crystal  theory  remark  electron barrier [eV]
CsCl-type ThTe(110) on top of trigonal ThCu2P2(0001)  ML-r²SCAN+rVV10 with HSE06 band edges  this method failed a lab check  -0.16